A fitted model's guesses for known or invented materials (not calculations)

ML-r²SCAN run on La solute in Al at 750 K finished: free energy of segregation to grain boundaries = -1.79 eV
ML-r²SCAN run on K solute in Mo at 700 K finished: free energy of segregation to grain boundaries = -2.26 eV
ML-r²SCAN run on La solute in Ru at 700 K finished: free energy of segregation to grain boundaries = -1.60 eV
ML-r²SCAN run on Sc solute in Ni at 750 K finished: free energy of segregation to grain boundaries = -0.91 eV
ML-r²SCAN run on Cr solute in Rh at 650 K finished: free energy of segregation to grain boundaries = -0.11 eV
ML-r²SCAN run on Na solute in Ir at 650 K finished: free energy of segregation to grain boundaries = -0.92 eV
ML-r²SCAN run on Y in Cu at 700 K finished: free energy of segregation to grain boundaries = -1.42 eV
ML-r²SCAN run on Al solute in Pt at 600 K finished: free energy of segregation to grain boundaries = -0.01 eV
ML-r²SCAN run on Te in Cu at 900 K finished: free energy of segregation to grain boundaries = -0.91 eV
ML-r²SCAN run on O solute in W at 600 K finished: free energy of segregation to grain boundaries = -3.16 eV
ML-r²SCAN run on Bi in hcp Co at 800 K finished: free energy of segregation to grain boundaries = -0.95 eV
ML-r²SCAN run on Li solute in Pt at 400 K finished: free energy of segregation to grain boundaries = -0.02 eV
ML-r²SCAN run on P in Ti at 600 K finished: free energy of segregation to grain boundaries = -0.67 eV
ML-r²SCAN run on N solute in Cu at 850 K finished: free energy of segregation to grain boundaries = -0.57 eV
ML-r²SCAN run on Br solute in Ti at 450 K finished: free energy of segregation to grain boundaries = -0.56 eV
ML-r²SCAN run on C in Pt at 500 K finished: free energy of segregation to grain boundaries = -0.37 eV
ML-r²SCAN run on Tc solute in Cu at 450 K finished: free energy of segregation to grain boundaries = -0.30 eV
ML-r²SCAN run on Sc solute in Cu at 750 K finished: free energy of segregation to grain boundaries = -0.79 eV
ML-r²SCAN run on Ba in Ir at 400 K finished: free energy of segregation to grain boundaries = -2.67 eV
ML-r²SCAN run on Mn in Pt at 750 K finished: free energy of segregation to grain boundaries = 0.09 eV
ML-r²SCAN run on Nb solute in Mo at 800 K finished: free energy of segregation to grain boundaries = -0.11 eV
ML-r²SCAN run on Pt in Rh at 750 K finished: free energy of segregation to grain boundaries = -0.22 eV
ML-r²SCAN run on B solute in Ni at 700 K finished: free energy of segregation to grain boundaries = -1.60 eV
ML-r²SCAN run on La solute in Ag at 800 K finished: free energy of segregation to grain boundaries = -0.89 eV